Properties predicted by machine learning for materials that may not exist (not calculations):

film of Sr3As4(110) (Fdd2) on AlGaAs2(001) (P-4m2) [zincblende (100)]
functional: ML-r2SCAN+rVV10
remark: this method failed a lab check
ideal work of separation (W_sep): 0.87 J/m^2